ML estimates (not calculations)

With ML-r2SCAN+U and HSE06, we obtain for rhombohedral TiSbO4 (R-3c) an IR intensity of the most intense mode of 2850 km/mol.
With ML-r2SCAN+rVV10 with HSE06 band edges, we obtain for P-3m1 La2O3(0001) with an I4/mmm BaO2(001) overlayer a CBO (BaO2 − La2O3) of -1.03 eV.
Calculations on rhombohedral Ba2MgCu2 (R-3m) with ML-r2SCAN+rVV10 yield a μ0M of 0.027 T.
With ML-r2SCAN + SOC, we obtain for monoclinic Tb2As2O7 (Cm) (remark: 4f levels left out) a r2SCAN band gap with spin-orbit coupling of 4.51 eV.
With ML-DFT-r2SCAN, we obtain for YZr2In5 (I4/mmm) a plasma frequency along the direction where it is highest of 4.51 eV.
With ML-DFT-r2SCAN, we obtain for cubic ZrRuIrSn (F-43m) a 700–1350 nm absorption cross section per volume of a sphere in water in the small-particle limit of 3.27 μm²/μm³.
With ML-r2SCAN + SOC, we obtain for triclinic C16H12F3YO4 (P-1) a hole-band spin splitting of 0.00 meV.
With ML-r2SCAN+rVV10 with HSE06 band edges, we obtain for a substitutional lanthanum impurity at the barium site (La(Ba)) in trigonal BaCu2GeSe4 (P3_121) (in the growth limit that most favours this defect) (remark: further charges may be stable) a formation energy E_f of the defect with charge 0 for a Fermi level at the top of the valence band of 1.35 eV.
Calculations on triclinic Ba2Al2Te5 (P1) with ML-DFT-r2SCAN yield a predicted minimum direct energy gap of 2.13 eV.
Calculations on orthorhombic Ta3RuPt2 (Pmma) with ML-DFT-r2SCAN yield a magnetization M of 0.000 μB per atom.
Calculations on cubic RbNaTlGaF6 (F-43m) with ML-DFT-r2SCAN yield a phonon zero-point energy EZP of 38.8 meV atom⁻¹.
Calculations on orthorhombic Sc5YSr6 (Cmmm) with ML-DFT-r2SCAN yield an elastic stiffness C66 of 6.0 GPa.